Estimates, from a fitted model

ML-estimated forbidden gap [eV]:
In0.2Ga0.8P: 2.2
Ba0.2Rb1.8Ga3CuSe6: 1.8
KHoFe3Se5: 0.64
RbNd2Ag3Se5: 1.7
ZnHg3Br4Se2: 2.2
KFe(BrO3)4: 2.7
Cs6Dy21S33.96ClO0.04: 2.4
Si0.97Ge0.03F4: 11.1
Cd0.3Ga0.7As0.7Se0.3: 1.3
Al5C3N0.98P0.02: 2.2
Ho2Mn6Tl8Te13: 0.77
CsSn0.4Pt1.6Br5: 1.7
MgTaLiS4: 2.2
Sr0.6Ba2.4Bi1.06N0.97O0.05: 0.8
Eu0.03Dy1.97Be2GeO7: 5.9
VCu2BiO6: 1.9